Estimates, from a fitted model

Columns: ML-estimated elastic constant c33 [GPa]; ML-estimated bulk modulus [GPa]; ML-estimated maximum zone-centre phonon frequency [cm-1]; ML-estimated atomic volume Ω [Å³ per atom]; ML-estimated formation enthalpy [eV/atom]
Na2Si4O9: 181 110 1137 10.73 -2.97
GeC: 405 200 772 11.92 0.12
Na5Ga2Br3O13: 76 39 832 14.12 -1.11
MgBrF: 48.9 40 461 18.67 -2.82
Si0.5106Ge0.2294V0.21Se2: 35.1 21 512 26.6 -0.50
PtSi2: 229 170 398 15.51 -0.44
KEu3: 14.3 8 110 53.3 -0.02
Mg0.014Zn0.042Hf0.056Ga0.888N [P63mc]: 335 190 753 11.80 -0.75
Fe0.25Co0.75F2: 171 100 537 11.76 -2.38
CaMo2O7: 63 34 985 15.20 -2.34
TlDySe2: 77 42 162 28.5 -1.51
Mo5GeB2: 397 270 554 12.71 -0.36
YGe0.8Si0.2Au: 123 110 247 20.3 -0.83
Yb1.98Rh0.02S3: 125 77 301 22.9 -2.16
Mn3Ni3B2H6O12: 156 100 2829 8.88 -1.69
Gd2FeAl4In2: 138 78 335 20.0 -0.45
TmSI: 34.4 25 300 31.9 -2.05
Mg0.99Cu0.01O2H2: 49.9 40 4112 8.20 -1.91
Cl2.7F0.3NiRb [P63/mmc]: 54 25 371 24.0 -1.63
K3CuCl5: 31.9 18 299 27.3 -1.75
ScSbO4: 421 200 802 11.54 -2.65
Ir0.25Ru0.75: 647 320 238 13.66 -0.04
Ti0.95Zr0.05B1.97: 448 250 879 8.71 -1.10
LuNbTe4: 82 36 228 28.9 -0.84